Estimated by a model fitted to DFT

Calculations on NaMgF3(010) grown on ZrS3(001) with ML-r2SCAN+rVV10 yield a work of separation of 0.26 J/m².

With ML-r2SCAN+rVV10, we obtain for Ag(001) deposited on AlF3(11−20) (remark: this method failed a lab check: a work of adhesion's change between two substrates) a work of separation of 0.31 J/m².

With ML-r2SCAN+rVV10, we obtain for Pm-3m AuZn(100) on Pnma BaCO3(001) (remark: this method failed a lab check: work of separation) a work of separation of 0.44 J/m².

With ML-r2SCAN+rVV10, we obtain for GaP(100) grown on Lu2Si2O7(110) a work of separation of 1.01 J/m².

With ML-r2SCAN+rVV10, we obtain for P63/mmc Ti2GaN(0001) on Pm-3m RuAl(100) a work of separation of 6.12 J/m².

With ML-r2SCAN+rVV10, we obtain for Cmcm Zr3AlN(010) on Pm-3m TlCl(110) (remark: this method failed a lab check: work of separation) a work of separation of 1.7 J/m².

With ML-r2SCAN+rVV10, we obtain for Fd-3m LaNi2(110) on P63/mmc Sr(10-10) a work of separation of 1.68 J/m².

Calculations on Ni5Ge3(100) grown on ScN(100) with ML-r2SCAN+rVV10 (remark: this method failed a lab check: work of separation) yield a work of separation of 2.33 J/m².

Calculations on hexagonal CdSe(10-10) grown on Y2GeO5(10-1) with ML-r2SCAN+rVV10 yield a work of separation of 0.68 J/m².

With ML-r2SCAN+rVV10, we obtain for LaRh(001) grown on BP(110) (remark: this method failed a lab check: work of separation) a work of separation of 2.09 J/m².

Calculations on cubic TaN(100) grown on CaTi2O4(001) with ML-r2SCAN+rVV10 yield a work of separation of 2.08 J/m².

Calculations on Ta3S2(010) grown on YGe3(010) with ML-r2SCAN+rVV10 yield a work of separation of 1.65 J/m².

With ML-r2SCAN+rVV10, we obtain for Ru(10-10) grown on Cs2O(0001) (remark: this method failed a lab check: work of separation) a work of separation of 0.9 J/m².

With ML-r2SCAN+rVV10, we obtain for PrH2(111) grown on Ta2C(10-10) a work of separation of 2.95 J/m².

With ML-r2SCAN+rVV10, we obtain for Cr3C2(001) grown on MgRh2O4(100) (remark: this method failed a lab check: work of separation) a work of separation of 4.05 J/m².

With ML-r2SCAN+rVV10, we obtain for α-W(100) grown on Li3PO4(100) (remark: this method failed a lab check: work of separation) a work of separation of 0.86 J/m².